Machine-learning estimates, not calculations

crystal, theory, remark, result
cubic AgCl(100) grown on cubic ScAuSn(110), surrogate r²SCAN+rVV10, -, ideal work of separation (W_sep) 1.35 J/m^2
Pm-3m HfIr3(111) on R-3m AgScO2(0001), surrogate r²SCAN+rVV10, this method failed a lab check: work of separation, ideal work of separation (W_sep) 2.1 J/m^2
cubic CoSi(100) grown on hexagonal CrSi₂(101̄0), surrogate r²SCAN+rVV10, this method failed a lab check: work of separation, ideal work of separation (W_sep) 3.41 J/m^2
Pm-3m MgAu(111) on Pm-3m PrHg(111), surrogate r²SCAN+rVV10, -, ideal work of separation (W_sep) 2.19 J/m^2
monoclinic Ga₄GeO₈(001) grown on tetragonal Cu₂CdSnTe₄(103), surrogate r²SCAN+rVV10, -, ideal work of separation (W_sep) 0.58 J/m^2
I4/mmm Pt2Si(101) on P-6m2 LiPd(10-10), surrogate r²SCAN+rVV10, -, ideal work of separation (W_sep) 2.81 J/m^2
P4/mmm CoPt(001) on Pnma GeSe(100), surrogate r²SCAN+rVV10, this method failed a lab check: work of separation, ideal work of separation (W_sep) 2.54 J/m^2
tetragonal IrO₂(110) grown on cubic Ti₃AlN(110), surrogate r²SCAN+rVV10, -, ideal work of separation (W_sep) 5.91 J/m^2
hexagonal AlB₂(101̄1) grown on cubic Pd(111), surrogate r²SCAN+rVV10, -, ideal work of separation (W_sep) 3.98 J/m^2
V(110)/SrVO₃(110) (cubic perovskite structure), surrogate r²SCAN+rVV10, "this method has passed no lab check, and failed one on pairs that react", separation work 3.08 J/m^2
cubic CoSi₂(110) grown on tetragonal InGaSb₂(100) [zincblende (110)], surrogate r²SCAN+rVV10, this method failed a lab check: work of separation, ideal work of separation (W_sep) 1.57 J/m^2
cubic NiSi₂(110) grown on tetragonal CuGaS₂(101), surrogate r²SCAN+rVV10, this method failed a lab check: work of separation, ideal work of separation (W_sep) 1.08 J/m^2